{"formula": "Th2TaPd5O2", "sg": "R3m", "xc": "ML-r2SCAN", "formation energy per atom [eV/atom]": -1.46}
{"formula": "rubidium bismuth sulfide RbBiS3", "sg": "P212121, no. 19", "xc": "ML-r2SCAN+rVV10", "formation energy per atom [eV/atom]": -0.70}
{"formula": "Al-Rh-Ga compound Al3Rh4Ga4", "sg": "Immm, no. 71", "xc": "ML-r2SCAN", "formation energy per atom [eV/atom]": -0.66}
{"formula": "CCa2NTe", "sg": "Cmmm, no. 65", "xc": "ML-r2SCAN", "formation energy per atom [eV/atom]": -1.10}
{"formula": "Tl2MgGeSe4", "sg": "C2/c", "xc": "ML-r2SCAN+rVV10", "formation energy per atom [eV/atom]": -0.66}
{"formula": "strontium nickel bismuth antimonide SrNi3BiSb", "sg": "C2/m, no. 12", "xc": "ML-r2SCAN+rVV10", "formation energy per atom [eV/atom]": -0.33}
{"formula": "Fe10Ge2Si3Sr2", "sg": "Cmmm, no. 65", "xc": "ML-r2SCAN", "formation energy per atom [eV/atom]": -0.17}
{"formula": "zirconium vanadium chromium carbide ZrVCrC", "sg": "P-1, no. 2", "xc": "ML-r2SCAN", "formation energy per atom [eV/atom]": -0.31}